Predictions of a model fitted to DFT (not calculations)

crystal	space group	functional	result
Mg3FeInN4	Pna21	ML-HSE06	electronic contribution to the dielectric constant 5.78
C₃H₁₂BN	Immm, No. 71	ML-r2SCAN	ion-clamped dielectric constant (r²SCAN) 2.25
CoSiO₃	C2/c, No. 15	ML-HSE06	electronic contribution to the dielectric constant 3.17
NaBr	F-43m, No. 216	ML-r2SCAN	ion-clamped dielectric constant (r²SCAN) 2.31
CsGaCl₃	P2₁/c, No. 14	ML-r2SCAN	ion-clamped dielectric constant (r²SCAN) 2.74
BaAg₂TiS₄	I222, No. 23	ML-HSE06	electronic contribution to the dielectric constant 6.47
AcIrSe3	Amm2	ML-r2SCAN and r2SCAN+rVV10	electronic contribution to the dielectric constant 12.0
Sr₂CuGe₂O₇	P-42₁m, No. 113	ML-r2SCAN and HSE06	electronic contribution to the dielectric constant 3.01
La₂Mg₁₈GeBi₆O₃₂	P2₁/c, No. 14	ML-PBE0	electronic contribution to the dielectric constant 3.92
Ba₂InSbO₅	Cmc2₁, No. 36	ML-r2SCAN	electronic contribution to the dielectric constant 4.42
ScAl2AuSe4S	C2/m	ML-r2SCAN and r2SCAN+rVV10	electronic contribution to the dielectric constant 6.58
Ca₂NiNb₂O₈	C2/c, No. 15	ML-HSE06	electronic contribution to the dielectric constant 4.12
Ni₃W₂O₈(TeO₃)	C2/m, No. 12	ML-r2SCAN+U and HSE06	electronic contribution to the dielectric constant 4.30
K3Y3Sn3Te4S8	P21	ML-HSE06	electronic contribution to the dielectric constant 5.32
Cs2SnTe3	Pbca	ML-r2SCAN	ion-clamped dielectric constant (r²SCAN) 5.25
NaSr₄SbO₇	P6₃mc, No. 186	ML-HSE06	electronic contribution to the dielectric constant 3.23
Ba₄Zn₃O₄F₆	Pcca, No. 54	ML-r2SCAN	ion-clamped dielectric constant (r²SCAN) 3.17
CdInGaSe₂S₂	R-3, No. 148	ML-r2SCAN	ion-clamped dielectric constant (r²SCAN) 5.73
LaHfNbO₆	P-31c, No. 163	ML-HSE06	electronic contribution to the dielectric constant 4.08
Na₂Se₂	P-62m, No. 189	ML-HSE06	electronic contribution to the dielectric constant 4.22
Na₂NdVO₆	C2/m, No. 12	ML-r2SCAN	electronic contribution to the dielectric constant 3.87
NaRb(ClO₄)₂	R-3m, No. 166	ML-r2SCANh	electronic contribution to the dielectric constant 2.10
KGdO2(CO3)	C2/m	ML-r2SCAN and HSE06	electronic contribution to the dielectric constant 2.66
Cs₂Mg₆Al₄Sb₃RhO₂₂	Fdd2, No. 43	ML-r2SCAN	ion-clamped dielectric constant (r²SCAN) 3.26